According to ML-r2SCAN+rVV10, the orthorhombic V2MoO8 (010)/cubic C (110) interface, coincidence cell 3 (remark: this method failed a lab check) has a W_sep of 2.17 J/m².

According to ML-r2SCAN, amorphous Mg60Si36Ti4 oxynitride with 23% N (remark: a learned potential made the glass) has a predicted band gap including tail states of 2.98 eV.